# Properties predicted by machine learning for materials that may not exist

We ran ML-hybrid DFT (HSE06) on a hexagonal Al1 Ca1 Ga2 N3 O1(10-10) slab (P6_3mc, #186) (from the bulk band edges) and found that its ionization energy is 5.26 eV.
We ran ML-DFT (r2SCAN) on the (102) surface of ZnAl2SiAs4 (I-42m) and found that its ionization energy is 5.41 eV.
When amorphous Si53Y28Ca19 oxynitride with 17% N is calculated with ML-r2SCAN+rVV10 (remark: a learned potential made the glass), the Young's modulus is 97 GPa.
When a dilute Ge solute in Sn (I41/amd) is calculated with ML-DFT (r2SCAN), the heat of solution from its element is 0.47 eV.
When monoclinic As3 Cl6 N2 Se1 (C2/m, #12) is calculated with ML-r2SCAN+rVV10, the formation energy is -0.44 eV/atom.
When a neutral O monovacancy in trigonal Ac1 I1 O6 Zn1 (P312, #149) (O-rich) is calculated with ML-DFT (r2SCAN), the formation energy is 2.14 eV.
When tetragonal CuInS2(101) with a cubic Sr3BiN(110) overlayer is calculated with ML-r2SCAN+rVV10 with HSE06 band edges, the valence offset (film less substrate) is 0.92 eV.
We ran ML-DFT (r2SCAN) on orthorhombic Cr2 Ir8 W1 (Immm, #71) and found that its formation energy is -0.22 eV/atom.
We ran ML-r2SCAN+U on a hexagonal Fe1 O5 Sc1 Zn2(10-10) slab (P6_3/mmc, #194) and found that its ionization energy is 5.55 eV.
When the LaScO3(010)–Ni(001) interface is calculated with ML-r2SCAN+rVV10 (remark: this method failed a lab check), the work of separation is 1.78 J/m².
We ran ML-HSE06 with spin-orbit coupling where it matters, averaged at 300 K on Sr2Cu2TeSF2 (P21) (carriers: both) and found that its mean hole mass in HSE06 is 0.78 mₑ.
We ran ML-hybrid DFT (HSE06) on the (100) surface of Ba2YAlS5 (Cmc21) (from the bulk band edges) and found that its ionization energy is 5.50 eV.
We ran ML-r2SCAN+rVV10 on orthorhombic Co1 Na2 Se2 (Ibam, #72) (for T = 300 K) and found that its isotopically pure lattice thermal conductivity is 1.42 W/(m K).
We ran ML-r2SCAN+rVV10 on triclinic Ag1 F36 Sb6 Sr2 (P1, #1) and found that its hole mass is 29.2 m_e.
We ran ML-r2SCAN+U and HSE06 on cubic B1 Mn1 O12 P1 V5 (F-43m, #216) and found that its static dielectric constant is 12.9.
We ran ML-hybrid DFT (HSE06) on monoclinic In2 Mo5 O18 (C2, #5) and found that its estimated band gap is 4.41 eV.
When Li on the Ca site in orthorhombic calcium titanium oxide (CaTiO3) (Pnma, #62) is calculated with ML-hybrid DFT (HSE06) (remark: further charges may be stable), the transition level above valence band (0/-1) is 0.64 eV.
We ran ML-r2SCAN+rVV10 on orthorhombic Ag1 Ba1 S1 Se2 Y1 (Cmcm, #63) and found that its mean electron effective mass is 0.64 m_e.
We ran ML-RPBE on a cubic Pt6 Sc5 Sn1(211) slab (Pm-3m, #221) and found that its adsorption energy of CH3 by RPBE is 0.63 eV.
We ran ML-PBE0 on monoclinic O7 Sb2 Zn2 (C2/m, #12) and found that its formation energy is -1.38 eV/atom.
When tetragonal Cu2CdSnTe4(101) with an orthorhombic MgGeN2(010) overlayer is calculated with ML-r2SCAN+rVV10 with HSE06 band edges, the valence offset (film less substrate) is -1.91 eV.
We ran ML-DFT (r2SCAN) on Sc5TiC4 (C2/m) and found that its plasma energy in r2SCAN is 1.72 eV.
We ran ML-DFT (r2SCAN) on rhombohedral Ba6 In4 O18 W3 (R3c, #161) and found that its shear modulus is 56 GPa.
When rhombohedral N2 Pa1 Rb1 (R-3m, #166) is calculated with ML-DD-RSH-CAM, the estimated band gap is 3.30 eV.
When monoclinic Al5 Si2 Y4 (P2/m, #10) is calculated with ML-DFT (r2SCAN), the plasma frequency is 3.50 eV.
We ran ML-hybrid DFT (HSE06) on triclinic Ba1 Ge3 O12 Se1 Sm4 (P-1, #2) (remark: 4f levels left out) and found that its estimated band gap is 3.52 eV.
When LiMg5As3S (Ibca) (temperature: 300) is calculated with ML-r2SCAN+rVV10, the mean lattice thermal conductivity with one isotope of each element at 300 K by the Boltzmann equation in r2SCAN is 2.64 W/(m K).
We ran ML-r2SCAN+rVV10 on amorphous Ge36Se55Te9 (remark: a learned potential made the glass) and found that its Young's modulus is 19.1 GPa.
When orthorhombic C1 Cu2 (Cmmm, #65) is calculated with ML-DFT (r2SCAN), the formation energy is 0.26 eV/atom.
When Rb4Np6NbBiO24 (P3m1) is calculated with ML-hybrid DFT (HSE06), the estimated band gap is 2.64 eV.
We ran ML-r2SCAN+rVV10 with HSE06 band edges on the Y2O3(110)–Pb(111) interface and found that its electron barrier is 2.36 eV.
When the (10-10) surface of W6PoSe6S5 (P31m) (from the bulk band edges) is calculated with ML-hybrid DFT (HSE06), the ionization energy is 5.15 eV.